Learned estimates of DFT results for known or invented materials (not calculations)

monoclinic Ba1 O6 Rb1 Se1 Y1 in P2₁, temperature: 300 by ML-r2SCAN => average lattice thermal conductivity κ_L at 300 K without isotope scattering (Boltzmann transport equation, r2SCAN) 2.67 W m-1 K-1
orthorhombic Ac4 O9 Zn3 in Pnma by ML-r2SCAN0 => static dielectric constant κ 23.8
CoGeO3 in R-3, neutral Ge vacancy, Ge-rich by ML-r2SCAN+U => defect formation enthalpy ΔH_f 8.08 eV
monoclinic In3 La2 Si2 in C2/m by ML-r2SCAN => shear modulus G 39.2 GPa
RbCuTe3 in P21/c by ML-r2SCAN (remark: without LO-TO splitting) => highest Γ-point phonon frequency 194 cm-1
a-Si₀.₄Ba₀.₃₅B₀.₂₅O₁.₅₂₅ by ML-r2SCAN+rVV10 (remark: a learned potential made the glass) => Young modulus 46.9 GPa
tetragonal Fe1 Pd1 Sb2 Sc2 in I4̄2d by ML-HSE06 => electronic dielectric constant 16.5
TiPdAu2 in R32 by ML-r2SCAN => Drude plasma energy ħΩ_p 3.15 eV
orthorhombic InFe(CN)₆·4H₂O in Cmcm by ML-r2SCAN+rVV10 => compression modulus 29.2 GPa
a-Al₀.₅Y₀.₂₇Hf₀.₂₃O₁.₆₁₅ by ML-r2SCAN+rVV10 (remark: a learned potential made the glass) => energy of formation from the elements -3.54 eV atom⁻¹
cubic Be1 Mg3 S4 in P4̄3m by ML-r2SCAN+U and HSE06 => electronic dielectric constant 4.01
orthorhombic Cr2 S4 Sr1 in Pmmn by ML-HSE06 => estimated electronic band gap 2.59 eV